AgNiIn2Zr2Ge [#189], neutral V(Ge), Ge-rich growth conditions by ML-DFT-r2SCAN → defect formation energy 1.65 eV
Zn2LuB5O11 [#72] by ML-r2SCAN and HSE06 → static k value 7.8
β-AlInxGa1−xO3 (x = 0.25)/β-(InxGa1−x)2O3 (x = 0.125) interface (substrate: β-Al0.25Ga1.75O3(010)) by an ML model of a dielectric-dependent hybrid+SOC (remark: this method failed a lab check) → conduction band lineup (β-In0.25Ga1.75O3 measured from β-AlIn0.25Ga0.75O3) -0.87 eV
cubic K2Pt(111) covered by fcc copper(111) by ML-r2SCAN+rVV10 with HSE06 band edges (remark: this method failed a lab check) → electron injection barrier 0.32 eV
ordered Ge0.75Si0.25Se(2 1 0) slab [#31] by an ML model of the study of adsorption in HSE06+D4 (starting from r2SCAN+rVV10's structures) → ΔE_O* (HSE06+D4) -0.36 eV
AuAg4Pd3(0 0 1) slab [#71] by ML-RPBE → energy of carbon adsorption with the revised Perdew–Burke–Ernzerhof (RPBE) functional 3.39 eV
YZnNiBP2O10 [P-1], at 300 K by ML-r2SCAN+U → κL (isotopically pure) 3.7 W/m-K
Fm-3m Ir(100) on Cmc21 Bi2GeO5(100) by ML-r2SCAN+rVV10 with HSE06 band edges (remark: this method failed a lab check) → electron injection barrier 1.14 eV
amorphous As22Ge22Si6Se30S20 by an ML model of a learned potential → density ρ 3.75 g/cm^3
Mg5Ca6SiSb2P4N10 [#160] by ML-DFT-r2SCAN → B0 95 GPa
amorphous Pb52Nb48 oxide by ML-r2SCAN with HSE06's shift (remark: a learned potential made the glass; this method failed a lab check) → predicted Tauc gap 3.73 eV
Nb3PS18 [C2/c] by ML-DFT-HSE06 → predicted bandgap 2.41 eV